Estimated by a model fitted to DFT

trigonal ZrS$_{2}$(0001)/hexagonal BaAgSb(0001) junction | estimated r2SCAN+rVV10 | interfacial work of separation: 0.72 J/m²
tetragonal Zr$_{2}$Ni(101)/tetragonal SrWO$_{4}$(112) junction | estimated r2SCAN+rVV10 (remark: this method failed a lab check: work of separation) | interfacial work of separation: 1.36 J/m²
hexagonal NbAu$_{2}$(10$\bar{1}$0)/orthorhombic BiTi$_{8}$O$_{7}$(010) junction | estimated r2SCAN+rVV10 | interfacial work of separation: 3.03 J/m²
I41/amd LuVO4(100) on P-3m1 PtS2(0001) | estimated r2SCAN+rVV10 | interfacial work of separation: 0.38 J/m²
CuZn(110)/LaGaO$_{3}$(010) | estimated r2SCAN+rVV10 (remark: this method failed a lab check: a work of adhesion's change between two substrates) | interfacial work of separation: 1.77 J/m²
Fm-3m Ir(110) on P63/mmc Be(10-11) | estimated r2SCAN+rVV10 | interfacial work of separation: 5.27 J/m²
cubic TbMg(100)/cubic CsPbCl$_{3}$(110) junction | estimated r2SCAN+rVV10 (remark: this method failed a lab check: work of separation) | interfacial work of separation: 2.13 J/m²
orthorhombic Hf$_{3}$AlN(010)/cubic RbCaF$_{3}$(110) junction | estimated r2SCAN+rVV10 (remark: this method failed a lab check: work of separation) | interfacial work of separation: 1.1 J/m²